Task: estimate the ML-r2SCAN result for Sc8GaAl2 (C2/m).
Answer: imaginary part of the interband dielectric function at 2 eV 18.0

Q: What does ML-r2SCAN give for Rh4Zn3Sn (R-3m)?
A: The imaginary part of the interband dielectric function at 2 eV is 18.0.

Q: What does ML-r2SCAN give for Na4Pt3Au intermetallic (Fd-3m)?
A: The imaginary part of the interband dielectric function at 2 eV is 14.2.

Task: estimate the ML-r2SCAN result for P6Si12W (R-3).
Answer: imaginary part of the interband dielectric function at 2 eV 8.7

Q: What does ML-r2SCAN give for titanium cobalt phosphide (Ti2CoP) (P21/m)?
A: The imaginary part of the interband dielectric function at 2 eV is 20.2.

Q: What does ML-r2SCAN give for W2GaCu3 intermetallic (P4mm)?
A: The imaginary part of the interband dielectric function at 2 eV is 21.8.

Task: estimate the ML-r2SCAN result for scandium hafnium telluride (ScHf3Te6) (C2/m).
Answer: imaginary part of the interband dielectric function at 2 eV 8.4

Task: estimate the ML-r2SCAN result for V7Mo2 intermetallic (C2/m).
Answer: imaginary part of the interband dielectric function at 2 eV 27.1